Estimated by a model fitted to DFT

- Pm-3m SrTl(110) on Pnma YScO3(001): surrogate r²SCAN+rVV10 (remark: this method failed a lab check: work of separation) work of separation 1.43 J/m²
- fcc Ac(100) grown on tetragonal LuPO₄(110): surrogate r²SCAN+rVV10 (remark: this method failed a lab check: work of separation) work of separation 0.88 J/m²
- C2/c Cu6Sn5(100) on Immm CsS(101): surrogate r²SCAN+rVV10 (remark: this method failed a lab check: work of separation) work of separation 0.83 J/m²
- tetragonal MnGa(001) grown on chalcopyrite ZnSnSb₂(100): surrogate r²SCAN+rVV10 (remark: this method failed a lab check: work of separation) work of separation 2.14 J/m²
- cubic Li₂Se(110) grown on orthorhombic SrCO₃(001): surrogate r²SCAN+rVV10 work of separation 0.68 J/m²
- TaN(101̄1) [P6̄m2] grown on cubic ScPt(110): surrogate r²SCAN+rVV10 work of separation 3.34 J/m²
- cubic RbF(100) grown on SiO₂(001) [P4₁2₁2]: surrogate r²SCAN+rVV10 work of separation 1.07 J/m²
- cubic YIr₂(110) grown on orthorhombic BaPd(010): surrogate r²SCAN+rVV10 work of separation 2.26 J/m²